Estimates from a network trained on simulations (not simulated directly).

When amorphous GeAsSbSe (atomic ratio Ge:As:Sb:Se = 6:20:22:52) is calculated with ML-r²SCAN+rVV10 (remark: a learned potential made the glass), the density is 4.86 g/cm³.
When amorphous SbS (atomic ratio Sb:S = 59:41) is calculated with ML-r²SCAN+rVV10 (remark: a learned potential made the glass), the density is 4.86 g/cm³.